At the ML-DFT-r2SCAN level, the (0001) surface of ilmenite KSbO3 shows a VBM depth below vacuum of 4.09 eV.